Machine-learning estimates, not calculations

Q: What does ML-predicted r2SCAN+rVV10 give for I4/mcm Cr5B3(001) on Fd-3m C(100) (remark: this method failed a lab check: work of separation)?
A: The work of interfacial separation is 7.04 J/m2.

Task: estimate the ML-predicted r2SCAN+rVV10 result for the LaMg(110)/TbMg(110) interface.
Answer: work of interfacial separation 1.78 J/m2

Task: estimate the ML-predicted r2SCAN+rVV10 result for the Cd(10-10)/Mo2N(100) interface.
Answer: work of interfacial separation 2.1 J/m2

Task: estimate the ML-predicted r2SCAN+rVV10 result for I41/a SrWO4(001) on P-421m BaTe3(001).
Answer: work of interfacial separation 0.34 J/m2

Task: estimate the ML-predicted r2SCAN+rVV10 result for Pnma IrSi(101) on Fm-3m Co(110).
Answer: work of interfacial separation 3.85 J/m2

Task: estimate the ML-predicted r2SCAN+rVV10 result for 4H SiC(10-10) on Pmn21 Cu2HgSiS4(110).
Answer: work of interfacial separation 1.81 J/m2

Q: What does ML-predicted r2SCAN+rVV10 give for I4/mmm Ca4P2O(101) on I4/mmm Tb2O2Te(101)?
A: The work of interfacial separation is 1.29 J/m2.

Q: What does ML-predicted r2SCAN+rVV10 give for the TaAs2(20-1)/Nb3B2(111) interface?
A: The work of interfacial separation is 3.76 J/m2.